Values estimated by a neural network:

[ML-r²SCAN] melt-quenched amorphous Co57Y16Si14N13 (remark: a learned potential made the glass; the modulus is about 15% above a fully relaxed glass's): elastic modulus (E) = 128 GPa
[ML-r2SCAN+rVV10] melt-quenched amorphous 45.7In2O3·26.7Ta2O5·27.6HfO2 (remark: a learned potential made the glass): elastic modulus (E) = 109 GPa
[ML-r2SCAN+rVV10] amorphous Sn47Si23H21In9 oxide (remark: a learned potential made the glass): elastic modulus (E) = 91 GPa
[ML-r2SCAN+rVV10] melt-quenched amorphous Al0.64Si0.36O0.771N0.606 (remark: a learned potential made the glass): elastic modulus (E) = 183 GPa
[ML-r2SCAN+rVV10] melt-quenched amorphous 86.3HfO2·9.3P2O5·4.4TiO2 (remark: a learned potential made the glass): elastic modulus (E) = 120 GPa
[ML-r2SCAN+rVV10] melt-quenched amorphous 78.7ZnO·6.7Bi2O3·5.6Ga2O3·9HfO2 (remark: a learned potential made the glass): elastic modulus (E) = 84 GPa
[ML-r2SCAN+rVV10] amorphous Sn33Sb15Se27Te25 (remark: a learned potential made the glass): elastic modulus (E) = 24 GPa
[ML-r2SCAN+rVV10] amorphous Sr68Te19Y13 oxide (remark: a learned potential made the glass): elastic modulus (E) = 55 GPa
[ML-r2SCAN+rVV10] amorphous Ta71Sc17Hf12 oxide (remark: a learned potential made the glass): elastic modulus (E) = 103 GPa
[ML-r2SCAN+rVV10] amorphous C31Y50P9N10 at 2.866 g/cm³ (remark: a learned potential made the glass): elastic modulus (E) = 127 GPa
[ML-r²SCAN] melt-quenched amorphous Zr66S34 (remark: a learned potential made the glass; the modulus is about 15% above a fully relaxed glass's): elastic modulus (E) = 114 GPa
[ML-r2SCAN+rVV10] melt-quenched amorphous 81HfO2·14.9Ta2O5·4.2Sc2O3 (remark: a learned potential made the glass): elastic modulus (E) = 136 GPa